Within ML-HSE06, monoclinic LiMgCu₃InO₆ (space group C2) is found to have an estimated energy gap of 3.04 eV.